The following values are all machine-learning estimates of the named functional's results, rather than calculations or measurements. Some random noise has been added.

The estimated r²SCAN result for the work of adhesion (energy per area to part the interface into relaxed surfaces, leaving the impurity where the energy is lower) of Pt (111) on GeO2 (101) (rutile structure) with P at a dose of 2.2e14 cm^-2 where the two meet (remark: not checked against measurements) is 0.5 J m-2.
This section concerns the interface between Ir (111) and O-terminated PtCoO2 (0001) (delafossite structure) containing 1/4 ML of H (remark: this method has passed no lab check, and failed one on pairs that react), whose relaxed adhesion energy (work per area to split the interface, minimized over which surface keeps the impurity) in estimated r2SCAN+rVV10 is 1.8 J m-2.
Entry for V-terminated V3Si (001) (A15 structure) covered first with 3.4 atoms of S per square nanometre and then with W (110) (remark: this method has passed no lab check, and failed one on pairs that react): estimated r2SCAN+rVV10 relaxed separation work (lower of the values for leaving the impurity on the film or on the substrate) = about 3.1 J m-2.
The estimated r2SCAN+rVV10 value of the work of separation after relaxation for Sb2O3 (100) (valentinite structure) covered first with an amount of C equivalent to 0.62 ML and then with Cu (001) (remark: this method failed a lab check: a work of adhesion's change between two substrates) is about 0.5 J m-2.
The entry for the interface between W (110) and Pd2Si (11-21) (Fe2P structure) containing B impurities at 1.9e14 cm⁻² (remark: not checked against measurements) records the estimated r²SCAN relaxed interfacial work of separation as 3.3 J m-2.
Note that the estimated r2SCAN+rVV10 impurity-modified work of separation for CuAu (101) on Ni2Si (210) (Co2Si structure) with H at an areal density of 4.0 nm^-2 where the two meet (remark: this method has passed no lab check, and failed one on pairs that react) is about 2.3 J m-2.
The short answer is that the estimated r²SCAN impurity-modified work of separation for Fe (110) on TiN (001) (rock salt structure) with N at 5.6 atoms per nm² where the two meet (remark: not checked against measurements) is 1.6 J m-2.
Estimated r2SCAN+rVV10 | Y2O3 (110) (bixbyite structure) coated with Co (0001), with an amount of Cl equivalent to 0.71 ML at the boundary (remark: this method failed a lab check: a work of adhesion's change between two substrates) | impurity-modified work of separation | about 0.8 J m-2
